{"formula": "Ca(001) on a Ta2O5(100) substrate", "xc": "ML-r2SCAN+rVV10", "remark": "this method failed a lab check", "interface separation energy [J/m²]": 1.90}
{"formula": "La(001) on a LiTaO3(10−10) substrate", "xc": "ML-r2SCAN+rVV10", "remark": "this method failed a lab check", "interface separation energy [J/m²]": 1.77}
{"formula": "La(111) on a Ti-ended Ti3SiC2(0001) substrate", "xc": "ML-r2SCAN+rVV10", "remark": "this method failed a lab check", "interface separation energy [J/m²]": 2.88}
{"formula": "Cr(110) on a LaScO3(001) substrate", "xc": "ML-r2SCAN+rVV10", "remark": "this method failed a lab check", "interface separation energy [J/m²]": 2.12}
{"formula": "Bi(0001) on a Ni2Si(210) substrate", "xc": "ML-r2SCAN+rVV10", "remark": "this method failed a lab check", "interface separation energy [J/m²]": 1.23}
{"formula": "TiN(001) on a B-ended ReB2(0001) substrate", "xc": "ML-r2SCAN+rVV10", "remark": "this method failed a lab check", "interface separation energy [J/m²]": 1.77}
{"formula": "Al3Sc(111) on an YF3(010) substrate", "xc": "ML-r2SCAN+rVV10", "remark": "this method failed a lab check", "interface separation energy [J/m²]": 0.41}
{"formula": "CoAl(110) on a ZrC(001) substrate", "xc": "ML-r2SCAN+rVV10", "remark": "this method failed a lab check", "interface separation energy [J/m²]": 2.60}
{"formula": "Sr(111) on Ta2C(01−12) (anti-CdI2 structure)", "xc": "ML-r2SCAN+rVV10", "remark": "this method failed a lab check", "interface separation energy [J/m²]": 1.92}
{"formula": "Ta(110) on a ZrO2-ended BaZrO3(001) substrate", "xc": "ML-r2SCAN+rVV10", "remark": "this method failed a lab check", "interface separation energy [J/m²]": 1.84}
{"formula": "Bi(0001) on a WSi2(110) substrate", "xc": "ML-r2SCAN+rVV10", "remark": "this method failed a lab check", "interface separation energy [J/m²]": 1.11}
{"formula": "Pd(111) on a ScB2(10−11) substrate", "xc": "ML-r2SCAN+rVV10", "remark": "this method failed a lab check", "interface separation energy [J/m²]": 4.13}